Ga3CuP2Se2 (P1); ML-r2SCAN+rVV10; G: 43.0 GPa